Rough figures, taken from calculations and perturbed at random

compound	space group	case	theory	remark	three-dimensional migration energy [eV]
titanium dioxide	P42/mnm	diffusion of the Sc(Ti)-v(Ti) complex, rutile, charge state -5	approximate r2SCAN	The guest and the vacancy have formal charges of one sign, so they may repel, and be kept together only by the definition	1.93